Learned estimates of DFT results for known or invented materials.

amorphous iron-cobalt-tungsten-boron (34 at.% Fe, 29 at.% Co, 14 at.% W and 23 at.% B) was studied in ML-DFT-r2SCAN (remark: a learned potential made the glass), where its dens. equals 10.04 g/cm³.
H5N [Cmmm] was studied in ML-DFT-r2SCAN, where its formation enthalpy equals -0.16 eV atom⁻¹.
The (112) surface of Rh4Pb5 [P-4m2, no. 115] was studied in ML-DFT-r2SCAN, where its surface energy per unit area equals 0.84 J m-2.
Within ML-r²SCAN+rVV10, amorphous Zr12.6Ta10.4Ge8.5O68.4 (remark: a learned potential made the glass) is found to have a Young's modulus (Y) of 96 GPa.
ZnGa2S4(100) deposited on SnO2(110), fit 2 was studied in ML-r²SCAN+rVV10 with HSE06 band edges, where its VBO (film relative to the substrate) equals 1.70 eV.
Within ML-r²SCAN+rVV10 with HSE06 band edges, R-3m PdCoO2(0001) on Pnma Tl2BeF4(100) (remark: this method failed a lab check) is found to have an electron Schottky barrier of 2.05 eV.
Within ML-DD-RSH-CAM, substitutional lithium on the cadmium site in CdGeAs2 [I-42d, no. 122] (remark: further charges may be stable) is found to have a trap level Et − Ev (0/-) of 0.00 eV.
Within ML-r²SCAN+rVV10, LuMg(100) deposited on Si2CN4(100) (remark: this method failed a lab check) is found to have an ideal work of separation of 2.41 J m-2.
the ML MoSi2N4/ZrC(100) interface was studied in ML-r²SCAN+rVV10, where its unrelaxed work of adhesion equals 0.39 J m-2.
Zr10Al5Te4S5 [P-31m] was studied in ML-DFT-r2SCAN, where its formation enthalpy equals -1.12 eV atom⁻¹.
Within ML-DFT-r2SCAN, RbGeF3 [P3] is found to have an estimated electronic band gap of 4.70 eV.
Within ML-r²SCAN+rVV10 with HSE06 band edges, Te(10-10) deposited on BaWO4(001) is found to have a VBO (film relative to the substrate) of 3.40 eV.